Provenance: each value below was estimated by a machine-learned model emulating the named method, and none was calculated or measured. Some random noise has been added.

ML-predicted r2SCAN+rVV10 puts the relaxed adhesion energy (work per area to split the interface, minimized over which surface keeps the impurity) for an interface holding O at a coverage of 1.29 ML between La(111) and rock salt-type HfC(001) (remark: this method has passed no lab check, and failed one on pairs that react) at 1.8 J/m².
For the neutral-pair binding energy (positive when the pair is more stable than its separate neutral parts) for the 1NN complex of substitutional Ga with Cr occupying one Ge site in Ge (Fd-3m), the ML-predicted HSE06 value is 0.0 eV.
Evaluating the complex binding energy (sum of the two neutral formation energies minus that of the neutral pair) for a single Cr atom replacing Si with a single Nb atom replacing Ge as its nearest neighbour in SiGe with ML-predicted HSE06 gives 2.45 eV.
The interstitial detachment energy (cost of moving the added interstitial far from the cluster, all species neutral) that ML-predicted HSE06 assigns to Ge containing a single Zn interstitial attached to a complex of one vacancy and four Se on adjoining lattice sites is about 1.71 eV.
Density functional theory with ML-predicted r2SCAN puts the bulk-to-interface segregation energy for Te substituting for Si at the interface of Sn on Si(110) (remark: an idealized interface) at -1.34 eV.
The segregation energy (final minus initial energy as the dopant leaves the semiconductor interior for the best interface site) obtained with ML-predicted r2SCAN for substitutional B on the Si site at the buried interface of Rh2Si-covered Si(111) (remark: an idealized interface) is -0.9 eV.
Our ML-predicted r2SCAN+rVV10 estimate of the relaxed film-substrate work of separation for the TiN(001)/C49-type TiSi2(001) interface after the addition of 11.6 O atoms per square nanometre (remark: this method has passed no lab check, and failed one on pairs that react) is 1.46 J/m2.
